Rough figures, taken from calculations and perturbed at random.

As for the Mg_{Ti}–V_{O} complex in rutile TiO2 (remark: sensitive to the host's soft mode), the energy of the lowest-lying structure found with net charge 0 and pair distance 4.52 Å, referenced to the closest pair with approximate DFT (r2SCAN) comes out at -0.09 eV.
According to approximate DFT (r2SCAN), the energy of the lowest-lying structure found with net charge -3 and pair distance 4.7 Å, referenced to the closest pair for the N_{Se}–V_{Zn} complex in zinc-blende ZnSe (remark: N_Se–v_Zn can rearrange into a lower defect) equals -0.80 eV.
For the N_{O}–V_{O} complex in cubic Sc2O3, the energy of the lowest-lying structure found with net charge +1 and pair distance 4.24 Å, referenced to the closest pair at the approximate DFT (r2SCAN) level of theory is 0.21 eV.
The energy of the lowest-lying structure found with net charge +1 and pair distance 3.74 Å, referenced to the closest pair for the Al_{Ga}–O_{N} complex in α-GaN, according to approximate DFT (r2SCAN), is 0.0 eV.
